Task: estimate the ML-r2SCAN+rVV10 result for orthorhombic Sr₃GeO(100) on top of tetragonal LaCuOS(102) (remark: this method failed a lab check).
Answer: interface separation energy 0.99 J m-2